SrTiO₃(110) grown on Ba₃SiO₅(110)
functional: ML-r²SCAN+rVV10 with HSE06 band edges
valence offset (film less substrate): -0.62 eV

LaCrO₃(001) grown on YAlO₃(001)
functional: ML-r²SCAN+rVV10 with HSE06 band edges
valence offset (film less substrate): 1.04 eV

trigonal GeO₂(101̄0) grown on SiC₂N₄(110)
functional: ML-r²SCAN+rVV10 with HSE06 band edges
valence offset (film less substrate): -2.01 eV

SrGeTeO₆(0001) grown on SrCO₃(101)
functional: ML-r²SCAN+rVV10 with HSE06 band edges
valence offset (film less substrate): -0.26 eV

Ba₂SnO₄(001) grown on LiCl(100)
functional: ML-r²SCAN+rVV10 with HSE06 band edges
valence offset (film less substrate): 0.99 eV

Pa-3 MgSe2(100) on Ibam Ba2ZnAs2(110)
functional: ML-r²SCAN+rVV10 with HSE06 band edges
valence offset (film less substrate): -1.49 eV

B(112̄0) grown on hexagonal GaN(101̄0)
functional: ML-r²SCAN+rVV10 with HSE06 band edges
valence offset (film less substrate): 2.60 eV

Sb₂TeSe₂(0001) grown on TiS₃(001)
functional: ML-r²SCAN+rVV10 with HSE06 band edges
valence offset (film less substrate): 0.58 eV

AgCu₂PS₄(010) grown on Na₂Te(110)
functional: ML-r²SCAN+rVV10 with HSE06 band edges
valence offset (film less substrate): 0.07 eV

InOF(100) grown on RbO(011)
functional: ML-r²SCAN+rVV10 with HSE06 band edges
valence offset (film less substrate): -2.88 eV

C2/c Ta2O5(100) on P63/mmc Al5C3N(0001)
functional: ML-r²SCAN+rVV10 with HSE06 band edges
valence offset (film less substrate): -3.16 eV

Cu₂CdSiTe₄(001) grown on NaF(100)
functional: ML-r²SCAN+rVV10 with HSE06 band edges
valence offset (film less substrate): 4.62 eV

Cu₃TaTe₄(100) grown on YCuO₂(112̄2)
functional: ML-r²SCAN+rVV10 with HSE06 band edges
valence offset (film less substrate): 0.50 eV

Ibam Ba2ZnAs2(010) on I-42d SiO2(001)
functional: ML-r²SCAN+rVV10 with HSE06 band edges
valence offset (film less substrate): 5.15 eV

Bi₂Se₃(0001) grown on Ga₂Te₅(100), coincidence cell 2
functional: ML-r²SCAN+rVV10 with HSE06 band edges
valence offset (film less substrate): 0.13 eV

cubic HfO₂(110) grown on ScBO₃(101̄4)
functional: ML-r²SCAN+rVV10 with HSE06 band edges
valence offset (film less substrate): 0.80 eV